According to ML-r²SCAN + spin-orbit coupling, monoclinic Al(HPO₄)(H₂PO₄)·H₂O [P2₁/c, No. 14] has a conduction-band spin splitting Δ_c of 0.0 meV.
At the ML-r2SCAN level, orthorhombic Ca₄Ti₃Nb₃Ga₇Ag₁₀Ru₃ [Amm2, No. 38] shows a Young modulus of 114 GPa.